Machine-learning estimates for materials that may not exist (not simulated directly)

We ran ML-r2SCAN+rVV10 with HSE06 band edges on the interface between Ga(010) and Si₃N₄(0001) (α-silicon nitride structure) and found that its n-SBH is 3.80 eV.
When the interface between Cu₃Au(111) and LaScO₃(100) (orthorhombic perovskite type) is calculated with ML-r2SCAN+rVV10 with HSE06 band edges, the n-SBH is 2.62 eV.
We ran ML-r2SCAN+rVV10 with HSE06 band edges on the interface between Pt(001) and ZnWO₄(010) (wolframite type) and found that its n-SBH is 1.19 eV.
We ran ML-r2SCAN+rVV10 with HSE06 band edges on the interface between Au(111) and BeO(10−10) (wurtzite type) and found that its n-SBH is 5.92 eV.
We ran ML-r2SCAN+rVV10 with HSE06 band edges on Re(0001) on ZnTiO3(10−14) (ilmenite structure) and found that its n-SBH is 1.37 eV.
When Re(0001) on SiC(110) (zinc blende structure) is calculated with ML-r2SCAN+rVV10 with HSE06 band edges, the n-SBH is 0.61 eV.
We ran ML-r2SCAN+rVV10 with HSE06 band edges on the interface between W(110) and CaO(110) (rock salt type) and found that its n-SBH is 1.44 eV.
We ran ML-r2SCAN+rVV10 with HSE06 band edges on the interface between Cr(110) and TeO₂(101) (paratellurite type) and found that its n-SBH is 1.63 eV.
We ran ML-r2SCAN+rVV10 with HSE06 band edges on the interface between Bi(0001) and MgGa₂O₄(001) (spinel type) and found that its n-SBH is 1.64 eV.
When the interface between V(110) and SnO₂(110) (rutile type) is calculated with ML-r2SCAN+rVV10 with HSE06 band edges, the n-SBH is -0.49 eV.
When the interface between Al(001) and BaO(001) (rock salt type) is calculated with ML-r2SCAN+rVV10 with HSE06 band edges, the n-SBH is 0.49 eV.
When In(101) on GeO2(110) (rutile structure) is calculated with ML-r2SCAN+rVV10 with HSE06 band edges, the n-SBH is 0.42 eV.
We ran ML-r2SCAN+rVV10 with HSE06 band edges on the interface between CuZn(110) and Li₂O(111) (antifluorite type) and found that its n-SBH is 5.25 eV.
When Rh(111) on Li2CO3(001) (zabuyelite structure) is calculated with ML-r2SCAN+rVV10 with HSE06 band edges, the n-SBH is 4.35 eV.
When the interface between Pt(001) and Y₂SiO₅(001) (X2 oxyorthosilicate type) is calculated with ML-r2SCAN+rVV10 with HSE06 band edges, the n-SBH is 4.09 eV.
We ran ML-r2SCAN+rVV10 with HSE06 band edges on the interface between Pt(001) and SrMoO₄(001) (scheelite type) and found that its n-SBH is 1.60 eV.
When the interface between Sn(100) and PbF₂(111) (fluorite type) is calculated with ML-r2SCAN+rVV10 with HSE06 band edges, the n-SBH is 2.12 eV.
We ran ML-r2SCAN+rVV10 with HSE06 band edges on the interface between Tl(0001) and In₂O₃(110) (bixbyite structure) and found that its n-SBH is -0.12 eV.
When the interface between RuAl(110) and ZnO(10−10) (wurtzite type) is calculated with ML-r2SCAN+rVV10 with HSE06 band edges, the n-SBH is -0.01 eV.
When Pd(111) on Bi2O3(010) (bismite structure) is calculated with ML-r2SCAN+rVV10 with HSE06 band edges, the n-SBH is 1.68 eV.
We ran ML-r2SCAN+rVV10 with HSE06 band edges on the interface between Cu(111) and KBr(110) (rock salt type) and found that its n-SBH is 2.30 eV.
We ran ML-r2SCAN+rVV10 with HSE06 band edges on Co(0001) on BaF2(111) (fluorite structure) and found that its n-SBH is 3.29 eV.
When the interface between Ir(111) and Mg-ended KMgF₃(001) (cubic perovskite type) is calculated with ML-r2SCAN+rVV10 with HSE06 band edges, the n-SBH is 5.43 eV.
When the interface between Cu(001) and Li₂O(111) (antifluorite type) is calculated with ML-r2SCAN+rVV10 with HSE06 band edges, the n-SBH is 4.61 eV.
When the interface between Cu₃Au(111) and LaOCl(001) (matlockite type) is calculated with ML-r2SCAN+rVV10 with HSE06 band edges, the n-SBH is 2.01 eV.
We ran ML-r2SCAN+rVV10 with HSE06 band edges on the interface between Nb(110) and Zr-ended CaZrO₃(010) (orthorhombic perovskite type) and found that its n-SBH is 1.60 eV.
When the interface between Zn(0001) and LiYF₄(112) (scheelite type) is calculated with ML-r2SCAN+rVV10 with HSE06 band edges, the n-SBH is 3.82 eV.
We ran ML-r2SCAN+rVV10 with HSE06 band edges on the interface between CoAl(110) and Sr-ended SrZrO₃(010) (orthorhombic perovskite type) and found that its n-SBH is 1.93 eV.
We ran ML-r2SCAN+rVV10 with HSE06 band edges on the interface between Fe(110) and YTaO₄(−111) (M′-fergusonite type) and found that its n-SBH is 1.67 eV.
We ran ML-r2SCAN+rVV10 with HSE06 band edges on the interface between Al(001) and Zr-ended CaZrO₃(010) (orthorhombic perovskite type) and found that its n-SBH is 1.51 eV.
When Cu3Au(111) on LiCl(001) (rock salt structure) is calculated with ML-r2SCAN+rVV10 with HSE06 band edges, the n-SBH is 4.24 eV.
When Ta(110) on SrF2(111) (fluorite structure) is calculated with ML-r2SCAN+rVV10 with HSE06 band edges, the n-SBH is 2.54 eV.